# Output of a DFT surrogate for materials that may not exist (not simulated directly)

Compound	Space group	System	Functional	Remark	Result
amorphous Cu58Si42 oxide	-	-	ML-r²SCAN+rVV10	a learned potential made the glass	Young's modulus 65 GPa
triclinic InPSe2S2	P1, triclinic	(10-4) surface	an ML model of the study of adsorption in HSE06+D4 (starting from r²SCAN's structures)	-	HSE06+D4 adsorption energy of sulfur 0.36 eV